{"formula": "BaBiO3", "sg": "R3c", "case": "temperature: 300", "xc": "ML-DFT-r2SCAN", "direction-averaged phonon thermal conductivity of the isotopically pure crystal at room temperature from the Boltzmann transport equation with r2SCAN [W/(m K)]": 1.34}
{"formula": "C5H4N2O3S2", "sg": "P-1", "xc": "ML-DFT-r2SCAN", "valence-band hole effective mass [m_e]": 5.0}
{"formula": "orthorhombic CaNb2O6 (010) covered by cubic Nb3Pt (110)", "xc": "ML-r2SCAN+rVV10 with HSE06 band edges", "remark": "this method failed a lab check", "n-type barrier height [eV]": 0.81}
{"formula": "ScSbTe3", "sg": "Pnma", "case": "substitutional Au on the Sc site", "xc": "ML-r2SCAN+rVV10 with HSE06 band edges", "remark": "further charges may be stable", "transition level ε(0/-) measured from the VBM [eV]": 0.42}
{"formula": "Ra2Na2AgW5O19", "sg": "P21/c", "xc": "ML-DFT-r2SCAN", "valence-band hole effective mass [m_e]": 7.2}
{"formula": "Ta3In2N7", "sg": "P-421m", "xc": "ML-QSGW", "estimated energy gap [eV]": 1.86}
{"formula": "ZnSi2O4", "sg": "Fd-3m", "case": "(311)-oriented surface", "xc": "ML-RPBE", "adsorption energy of atomic chlorine at the GGA-RPBE level [eV]": -1.05}
{"formula": "crystalline Zr3TiN4 on amorphous HfSiO4", "xc": "ML-DFT-r2SCAN", "remark": "a learned potential made the glass; this method failed a lab check", "metal gate effective work function [eV]": 3.72}
{"formula": "β-Ga2O3 (100) covered by ZrZn2", "xc": "ML-r2SCAN with HSE06 band edges", "remark": "this method failed a lab check", "n-type barrier height [eV]": 0.12}
{"formula": "LaB4N5", "sg": "P21", "xc": "ML-DFT-r2SCAN", "estimated energy gap [eV]": 2.60}
{"formula": "NpOCl4", "sg": "I4/m", "xc": "ML-DFT-r2SCAN", "low-frequency dielectric constant": 9.0}
{"formula": "glassy Hf15.7Ti9.8Sc9.4O65.1", "xc": "ML-DFT-r2SCAN", "remark": "a learned potential made the glass", "static dielectric constant": 22.0}